# Estimates from a network trained on simulations for known or invented materials (not simulated directly)

With ML-r2SCAN+rVV10, we obtain for cubic ZnS(110) covered by L12 NbIr3(111) (remark: this method failed a lab check) an interface separation energy of 2.12 J m-2.
Calculations on hexagonal K3P(0001) covered by orthorhombic Ag3Sn(100) with ML-r2SCAN+rVV10 (remark: this method failed a lab check) yield an interface separation energy of 0.65 J m-2.
With ML-r2SCAN+rVV10, we obtain for orthorhombic Sc2Se3(001) covered by rhombohedral Sb2Te3(0001), coincidence cell 2 (remark: this method failed a lab check) an interface separation energy of 0.32 J m-2.
With ML-r2SCAN+rVV10, we obtain for cubic BeS(100) covered by monoclinic LaNbO4(010) (remark: this method failed a lab check) an interface separation energy of 1.44 J m-2.
Calculations on P63/mmc PdTe(0001) on Fm-3m VH2(111) with ML-r2SCAN+rVV10 (remark: this method failed a lab check) yield an interface separation energy of 1.28 J m-2.
With ML-r2SCAN+rVV10, we obtain for defect chalcopyrite ZnAl2Se4(001) covered by rock-salt NaH(100) (remark: this method failed a lab check) an interface separation energy of 0.81 J m-2.
Calculations on C2/m NbTe2(20-1) on Fm-3m K2SnCl6(111) with ML-r2SCAN+rVV10 (remark: this method failed a lab check) yield an interface separation energy of 0.24 J m-2.
With ML-r2SCAN+rVV10, we obtain for Fddd Sc2S3(001) on P63mc ZnO(10-10), fit 2 (remark: this method failed a lab check) an interface separation energy of 1.20 J m-2.
With ML-r2SCAN+rVV10, we obtain for hexagonal Mg(0001) covered by tetragonal Sn(100) (remark: this method failed a lab check) an interface separation energy of 1.15 J m-2.
With ML-r2SCAN+rVV10, we obtain for orthorhombic HfSi(001) covered by orthorhombic KNbO3(100) (remark: this method failed a lab check) an interface separation energy of 1.11 J m-2.
With ML-r2SCAN+rVV10, we obtain for Fd-3m TiW(100) [bcc (100)] on Fm-3m Au(100) (remark: this method failed a lab check) an interface separation energy of 3.97 J m-2.
Calculations on rhombohedral CuFeO2(01-12) covered by tetragonal Sn(110) with ML-r2SCAN+rVV10 (remark: this method failed a lab check) yield an interface separation energy of 0.87 J m-2.
With ML-r2SCAN+rVV10, we obtain for fcc Ag(111) covered by tetragonal Nb3B2(110) (remark: this method failed a lab check) an interface separation energy of 2.96 J m-2.
With ML-r2SCAN+rVV10, we obtain for P6322 Ni3N(0001) on P-3m1 BaMg2Bi2(0001) (remark: this method failed a lab check) an interface separation energy of 2.07 J m-2.
Calculations on orthorhombic RuSb2(110) covered by monoclinic Ga2O3(100) with ML-r2SCAN+rVV10 (remark: this method failed a lab check) yield an interface separation energy of 0.38 J m-2.
Calculations on fcc Pt(110) covered by orthorhombic Zr2Se(010), coincidence cell 4 with ML-r2SCAN+rVV10 (remark: this method failed a lab check) yield an interface separation energy of 5.08 J m-2.
With ML-r2SCAN+rVV10, we obtain for trigonal Ti2O(01-11) covered by cubic Ti2C(110) (remark: this method failed a lab check) an interface separation energy of 3.78 J m-2.
Calculations on tetragonal ZrO2(001) covered by TaN(10-10) (P-62m) with ML-r2SCAN+rVV10 (remark: this method failed a lab check) yield an interface separation energy of 3.04 J m-2.
With ML-r2SCAN+rVV10, we obtain for orthorhombic GeS(100) covered by cubic Ta3Al2C(110) (remark: this method failed a lab check) an interface separation energy of 2.01 J m-2.
With ML-r2SCAN+rVV10, we obtain for cubic HfO2(110) covered by rhombohedral TlBiTe2(0001) (remark: this method failed a lab check) an interface separation energy of 0.49 J m-2.
Calculations on rhombohedral BaTiF6(01-12) covered by hexagonal Sr(10-11) with ML-r2SCAN+rVV10 (remark: this method failed a lab check) yield an interface separation energy of 1.40 J m-2.
With ML-r2SCAN+rVV10, we obtain for pyrite-type PdSb2(111) covered by tetragonal Ni3P(110) (remark: this method failed a lab check) an interface separation energy of 2.10 J m-2.
Calculations on monoclinic Ni3Sn4(100) covered by tetragonal BaTiO3(110), coincidence cell 2 with ML-r2SCAN+rVV10 (remark: this method failed a lab check) yield an interface separation energy of 1.29 J m-2.
With ML-r2SCAN+rVV10, we obtain for tetragonal SnO2(101) covered by cubic MgS(100) (remark: this method failed a lab check) an interface separation energy of 1.14 J m-2.
Calculations on tetragonal BaTiO3(210) covered by β-YSF(10-10) with ML-r2SCAN+rVV10 (remark: this method failed a lab check) yield an interface separation energy of 1.32 J m-2.
With ML-r2SCAN+rVV10, we obtain for InSe(0001) (P-6m2) covered by orthorhombic ScAlN2(110) [wurtzite (10-10)] (remark: this method failed a lab check) an interface separation energy of 0.44 J m-2.
Calculations on trigonal CaO2H2(0001) covered by rhombohedral NiBr2(0001) with ML-r2SCAN+rVV10 (remark: this method failed a lab check) yield an interface separation energy of 0.21 J m-2.
With ML-r2SCAN+rVV10, we obtain for Pm-3m RbCaF3(100) on P-6c2 BaTiSi3O9(0001) (remark: this method failed a lab check) an interface separation energy of 1.46 J m-2.
Calculations on orthorhombic MgB7(010) covered by tetragonal MnGa(001) with ML-r2SCAN+rVV10 (remark: this method failed a lab check) yield an interface separation energy of 2.71 J m-2.
With ML-r2SCAN+rVV10, we obtain for 4H-CdBr2(0001) [4H polytype] covered by monoclinic ZrS3(001) (remark: this method failed a lab check) an interface separation energy of 0.24 J m-2.
Calculations on monoclinic Ta2Se3(10-1) covered by CrB-type TaB(010), coincidence cell 2 with ML-r2SCAN+rVV10 (remark: this method failed a lab check) yield an interface separation energy of 2.20 J m-2.
Calculations on tetragonal TiAl(110) covered by tetragonal CuAl2(101), coincidence cell 2 with ML-r2SCAN+rVV10 (remark: this method failed a lab check) yield an interface separation energy of 2.87 J m-2.